formula & space group & system & method & vacuum work function [eV] \\
\hline
HfRuSi & Pnma & (001) surface & ML-r²SCAN & 3.76 \\